Surrogate-model predictions

R-3m NaErS2(0001) on I41/amd HfSiO4(100) by estimated r²SCAN+rVV10 => ideal work of separation (W$_{sep}$) 0.42 J m⁻²
P6322 Ni3N(0001) on Cmcm ScGe2(021) by estimated r²SCAN+rVV10 => ideal work of separation (W$_{sep}$) 3.57 J m⁻²
CoAl(110)–Ru-terminated RuSi(111) (caesium chloride type) interface by estimated r²SCAN+rVV10 (remark: this method has passed no lab check, and failed one on pairs that react) => separation work 3.58 J m⁻²
P42/mnm IrO2(100) on Pm-3m HfRu(111) by estimated r²SCAN+rVV10 => ideal work of separation (W$_{sep}$) 4.8 J m⁻²
NaCl-type HgPo(100)/B1 HoS(100) by estimated r²SCAN+rVV10 => ideal work of separation (W$_{sep}$) 1.29 J m⁻²
D0a Cu$_{3}$Al(100)/TaN(10-10) (P-62m) by estimated r²SCAN+rVV10 => ideal work of separation (W$_{sep}$) 3.32 J m⁻²
monoclinic Hf$_{2}$Te(100)/rhombohedral Bi$_{2}$Te$_{3}$(0001) by estimated r²SCAN+rVV10 (remark: this method failed a lab check: work of separation) => ideal work of separation (W$_{sep}$) 0.97 J m⁻²
tetragonal TiAlN$_{2}$(001) [rock salt (100)]/cubic TmMg(110) by estimated r²SCAN+rVV10 => ideal work of separation (W$_{sep}$) 2.25 J m⁻²
Pm-3m PbTiO3(100) on P-31m SrSb2O6(10-12) by estimated r²SCAN+rVV10 => ideal work of separation (W$_{sep}$) 1.49 J m⁻²
inverse perovskite K$_{3}$AuO(110)/pyrochlore Gd$_{2}$Ti$_{2}$O$_{7}$(110) by estimated r²SCAN+rVV10 => ideal work of separation (W$_{sep}$) 1.24 J m⁻²
tetragonal Ti$_{5}$Te$_{4}$(100)/tetragonal YSi$_{2}$(101) by estimated r²SCAN+rVV10 => ideal work of separation (W$_{sep}$) 0.88 J m⁻²
Cmcm ZrSi(001) on Fm-3m SrO(100) by estimated r²SCAN+rVV10 (remark: this method failed a lab check: work of separation) => ideal work of separation (W$_{sep}$) 1.11 J m⁻²
cubic RuAl(100)/orthorhombic Zn$_{2}$SnO$_{4}$(010) [spinel (110)] by estimated r²SCAN+rVV10 (remark: this method failed a lab check: work of separation) => ideal work of separation (W$_{sep}$) 3.6 J m⁻²
W5Si3-type V$_{5}$Si$_{3}$(110)/hexagonal Ru(0001) by estimated r²SCAN+rVV10 => ideal work of separation (W$_{sep}$) 5.68 J m⁻²
cubic Cu$_{3}$Au(111)/rhombohedral NaNO$_{3}$(0001) by estimated r²SCAN+rVV10 (remark: this method failed a lab check: work of separation) => ideal work of separation (W$_{sep}$) 0.39 J m⁻²
Ir(111)–WSi$_{2}$(110) (molybdenum disilicide type) interface by estimated r²SCAN+rVV10 (remark: this method has passed no lab check, and failed one on pairs that react) => separation work 4.75 J m⁻²
Cu3Au-type VIr$_{3}$(100)/cubic ScPt(110) by estimated r²SCAN+rVV10 => ideal work of separation (W$_{sep}$) 4.38 J m⁻²
Pm-3m ZrRu(100) on Pm-3m MgPd(110) by estimated r²SCAN+rVV10 => ideal work of separation (W$_{sep}$) 3.08 J m⁻²
Cmcm NiB(111) on Fm-3m Al(111) by estimated r²SCAN+rVV10 => ideal work of separation (W$_{sep}$) 2.59 J m⁻²
marcasite-type NiSb$_{2}$(010)/tetragonal Ca$_{2}$ZnN$_{2}$(001) by estimated r²SCAN+rVV10 (remark: this method failed a lab check: work of separation) => ideal work of separation (W$_{sep}$) 0.72 J m⁻²
L12 VRh$_{3}$(100)/cubic Co$_{2}$MnSi(110) by estimated r²SCAN+rVV10 => ideal work of separation (W$_{sep}$) 4.96 J m⁻²
cubic TiRu(110)/NaCl-type InTe(111) by estimated r²SCAN+rVV10 => ideal work of separation (W$_{sep}$) 2.16 J m⁻²
hexagonal Hf$_{5}$Al$_{3}$N(0001)/hexagonal Pt$_{2}$B(0001) by estimated r²SCAN+rVV10 => ideal work of separation (W$_{sep}$) 4.82 J m⁻²
tetragonal MgF$_{2}$(100)/tetragonal KN$_{3}$(112) by estimated r²SCAN+rVV10 => ideal work of separation (W$_{sep}$) 0.49 J m⁻²
hexagonal TaS$_{2}$(0001)/rhombohedral Sb(0001) by estimated r²SCAN+rVV10 => ideal work of separation (W$_{sep}$) 0.43 J m⁻²
orthorhombic Sc$_{2}$S$_{3}$(001)/rhombohedral CaCN$_{2}$(01-12) by estimated r²SCAN+rVV10 => ideal work of separation (W$_{sep}$) 1.16 J m⁻²
Pbcn Rh2S3(010) on C2/m BaBiO3(10-1) by estimated r²SCAN+rVV10 => ideal work of separation (W$_{sep}$) 1.22 J m⁻²
Fm-3m PbF2(111) on I-42d SiO2(110) by estimated r²SCAN+rVV10 => ideal work of separation (W$_{sep}$) 1.57 J m⁻²
Fm-3m Au(100) on Ibam SiS2(010) by estimated r²SCAN+rVV10 (remark: this method failed a lab check: work of separation) => ideal work of separation (W$_{sep}$) 0.35 J m⁻²
Pm-3m ThRh3(111) on R-3m Pt2Te3(0001) by estimated r²SCAN+rVV10 => ideal work of separation (W$_{sep}$) 2.06 J m⁻²
orthorhombic Pd$_{7}$Se$_{4}$(100)/cubic RbCl(100) by estimated r²SCAN+rVV10 (remark: this method failed a lab check: work of separation) => ideal work of separation (W$_{sep}$) 0.5 J m⁻²
Ba(110)–Ca-terminated CaZrO$_{3}$(010) (orthorhombic perovskite type) interface by estimated r²SCAN+rVV10 (remark: this method failed a lab check: a work of adhesion's change between two substrates) => separation work 0.75 J m⁻²